Estimates, from a fitted model

ML-estimated hardness [GPa]:
Zr2Cd: 1.9
Ta0.85Mo3.15 [#229]: 3.7
Cu3S2: 1.1
La2B5: 14
CoSn3: 3.4
PrPt3: 3.3
SiB2Au5: 4.7
Ag0.89Ge0.11: 2.3